# Neural-network predictions for possibly hypothetical materials

Formula & Space group & Case & Method & Remark & Result \\
\hline
W$_{0.54}$Ti$_{0.08}$B$_{0.38}$ glass & - & - & ML-DFT (r2SCAN) & a learned potential made the glass; the modulus is about 15% above a fully relaxed glass's & Young's modulus 297 GPa \\
InP/In$_x$Ga$_{1-x}$Sb (x = 0.5625) heterojunction, strained to GaSb (001) & - & - & ML-HSE06+SOC & this method failed a lab check & electron barrier from the first layer into the second layer 0.33 eV \\
AlIn3 & Pm-3m & In and Al on each other's sites, charge: 0 & ML-DFT (r2SCAN) & - & site-exchange energy for two neighboring atoms 0.03 eV \\
monoclinic Ba$_3$In$_3$N$_5$ & #15 & Pr substituting for Ba (Pr$_\text{Ba}$) & ML-r2SCAN with HSE06 band edges & further charges may be stable; 4f levels left out & (+1/0) thermodynamic transition level above the valence band edge 1.72 eV \\